## Zn2SnO4 (space group P4322)
ML-r²SCAN results
Tr(κL)/3 of the isotopically pure material at 300 K (BTE, r2SCAN functional): 10.1 W/m·K

## ordered Ge₀.₈₇₅Si₀.₁₂₅O₂ (space group P2), at a temperature of 300 K
ML-r²SCAN results
isotopically pure lattice thermal conductivity: 6.1 W/m·K

## Mg3ZnTe4 (space group P-4m2), temperature: 300
ML-r2SCAN+rVV10 results
Tr(κL)/3 of the isotopically pure material at 300 K (BTE, r2SCAN functional): 11.3 W/m·K

## AsO2 (space group C2)
ML-r2SCAN+D4 results
Tr(κL)/3 of the isotopically pure material at 300 K (BTE, r2SCAN functional): 3.21 W/m·K

## LaAlBr6 (space group P-1), temperature: 300
ML-r2SCAN+rVV10 results
Tr(κL)/3 of the isotopically pure material at 300 K (BTE, r2SCAN functional): 0.45 W/m·K

## HfPtSn (space group P3₁)
ML-r²SCAN results
Tr(κL)/3 of the isotopically pure material at 300 K (BTE, r2SCAN functional): 8.7 W/m·K

## ThRu₄P₁₂ (space group Im3̄), at a temperature of 300 K
ML-r²SCAN results
isotopically pure lattice thermal conductivity: 12.7 W/m·K

## yttrium sesquisulfide (space group Immm), temperature: 300
ML-r²SCAN results
Tr(κL)/3 of the isotopically pure material at 300 K (BTE, r2SCAN functional): 8.9 W/m·K